A fitted model's guesses for known or invented materials (not first-principles results).

formula  functional  remark  Young's modulus [GPa]
Al–Se–S glass (61 at.% Al, 15 at.% Se and 24 at.% S)  ML-r2SCAN+rVV10  a learned potential made the glass  64
In0.62W0.21Na0.17Ox glass  ML-r2SCAN+rVV10  a learned potential made the glass  77
amorphous Ge54Nb29Mo17 oxide  ML-r2SCAN+rVV10  a learned potential made the glass  47.7
amorphous Fe52Si32Ti16 oxide  ML-r2SCAN+rVV10  a learned potential made the glass  79
glassy Fe–Nb (93 at.% Fe and 7 at.% Nb)  ML-r2SCAN  a learned potential made the glass; the modulus is about 15% above a fully relaxed glass's  146
Fe–Si–P glass (58 at.% Fe, 19 at.% Si and 23 at.% P)  ML-r2SCAN  a learned potential made the glass; the modulus is about 15% above a fully relaxed glass's  166
amorphous Zr93P7 oxide  ML-r2SCAN+rVV10  a learned potential made the glass  132
amorphous In46Zn44Sn10 oxide  ML-r2SCAN+rVV10  a learned potential made the glass  106
glassy Ti–Pb–Ca–W (63 at.% Ti, 16 at.% Pb, 15 at.% Ca and 6 at.% W)  ML-r2SCAN  a learned potential made the glass; the modulus is about 15% above a fully relaxed glass's  61
amorphous Y86Ca14 oxynitride with 66% N  ML-r2SCAN+rVV10  a learned potential made the glass  93
Ge–Sb–Te glass (37 at.% Ge, 18 at.% Sb and 45 at.% Te)  ML-r2SCAN+rVV10  a learned potential made the glass  28.8
Hf-Mg-Zn-O-N glass (cation ratio Hf:Mg:Zn = 71:18:11, N/(N+O) = 0.35)  ML-r2SCAN+rVV10  a learned potential made the glass  150
amorphous B43Pb39Hf18 oxide  ML-r2SCAN+rVV10  a learned potential made the glass  44.7
Si-B-O-N glass (cation ratio Si:B = 65:35, N/(N+O) = 0.37)  ML-r2SCAN+rVV10  a learned potential made the glass  99
amorphous H63Mg29B8 oxynitride with 53% N  ML-r2SCAN+rVV10  a learned potential made the glass  79
Ta0.62Nb0.22Sr0.16Ox glass  ML-r2SCAN+rVV10  a learned potential made the glass  77